These calculated values have been blurred a little, so none is exact.

The approximate r²SCAN data give the Q (diffusion) for the platinum–vacancy pair moving on the aluminum sublattice in Al (Fm-3m, no. 225, fcc) as 1.5 eV.
When the magnesium–vacancy pair moving on the platinum sublattice in Pt (Fm-3m, no. 225, fcc) is treated with approximate r²SCAN, the Q (diffusion) is 1.48 eV.
We report the approximate r²SCAN Q (diffusion) for the silicon–vacancy pair moving on the copper sublattice in Cu (Fm-3m, no. 225, fcc) as 2.37 eV.
Our approximate r²SCAN estimate of the Q (diffusion) for the silicon–vacancy pair moving on the molybdenum sublattice in Mo (Im-3m, no. 229, bcc) is 4.37 eV.
In the approximate r²SCAN description of the platinum–vacancy pair moving on the ruthenium sublattice in Ru (P6_3/mmc, no. 194, hcp), the Q (diffusion) is 4.5 eV.
The Q (diffusion) for Ga migration by the vacancy mechanism in Nb (Im-3m, bcc, on Nb's site, paired with a vacancy of Nb), according to approximate r²SCAN, is about 2.6 eV.
When the titanium–vacancy pair moving on the tungsten sublattice in W (Im-3m, no. 229, bcc) is treated with approximate r²SCAN, the Q (diffusion) is 6.33 eV.
Method: approximate r²SCAN; property: Q (diffusion); structure: the tungsten–vacancy pair moving on the gold sublattice in Au (Fm-3m, no. 225, fcc); value: about 1.5 eV.
For the palladium–vacancy pair moving on the cobalt sublattice in Co (P6_3/mmc, no. 194, hcp), we find the approximate r²SCAN Q (diffusion) to be about 2.5 eV.
Question: For the titanium–vacancy pair moving on the ruthenium sublattice in Ru (P6_3/mmc, no. 194, hcp), what is the Q (diffusion) in approximate r²SCAN? Answer: 5.65 eV.
The approximate r²SCAN value of the Q (diffusion) for In migration by the vacancy mechanism in Nb (Im-3m, bcc, on Nb's site, paired with a vacancy of Nb) is about 3.4 eV.
The entry for the silicon–vacancy pair moving on the rhodium sublattice in Rh (Fm-3m, no. 225, fcc) records the approximate r²SCAN Q (diffusion) as 2.8 eV.
